Surrogate-model predictions

ML-estimated HSE06 run on α-SnO, Be occupying one Sn site adjacent to one Ga atom in place of a host Sn atom finished: neutral-state association energy = 0.2 eV
surrogate r2SCAN run on W (Im-3m), K(W) diffusing via V(W), bcc finished: energy barrier for diffusion (excluding formation) = 2.18 eV
estimated r2SCAN run on cuprite Cu2O, mobile interstitial Zn carrying total charge +2 finished: migration enthalpy = 0.32 eV
estimated r2SCAN run on Hf0.5Zr0.5O2 in hafnia's polar orthorhombic form, with Hf and Zr in alternate (001) planes, Si atom at an interstitial site carrying total charge 0 finished: long-range migration barrier = 1.28 eV
surrogate HSE06 run on In0.5Ga0.5As, with In and Ga in alternate (001) planes (the real alloy is mostly random), Si occupying one Ga site next to one Sc atom in place of a host Ga atom finished: binding energy (Fermi level at the conduction band's bottom) = 0.01 eV
ML-HSE06 run on zinc-blende ZnTe, complex of a Li_Zn substitution and Ta on the Zn site finished: binding energy (positive if they attract) (between neutral defects) = 2.08 eV
ML-predicted HSE06 run on α-quartz SiO2, nearest-neighbor pair of zinc on the silicon site and zinc in place of one silicon atom (remark: shallow levels aren't counted) finished: charge transition level (+1/0) below the conduction band minimum = 7.44 eV
surrogate HSE06 run on c-Si, complex of the Ba-on-Si substitution and the Au_Si substitutional defect at nearest-neighbour separation (remark: shallow levels aren't counted) finished: thermodynamic 0/-1 level above the valence band = 0.73 eV
ML-HSE06 run on zinc-blende SiGe, Sr atom occupying a Ge site beside Sc in place of one Si atom, an ordered alloy finished: reaction energy gain for Sc_Si(-1) + Sr_Ge(0) → Sc_Si–Sr_Ge(-1) = 0.61 eV
surrogate HSE06 run on monoclinic HfO2, complex of arsenic in place of one hafnium atom and a tungsten atom occupying a hafnium site finished: energy gain upon As_Hf(+1) + W_Hf(+1) → As_Hf–W_Hf(+2) = 0.12 eV
ML-HSE06 run on monoclinic ZrO2 (P21/c), Li_Zr-Cl_i complex finished: neutral binding energy = 3.27 eV
surrogate HSE06 run on BN (F-43m), Re in place of one B atom next to a missing B atom (remark: shallow levels aren't counted) finished: +2/+1 thermodynamic level (from VBM) = 0.22 eV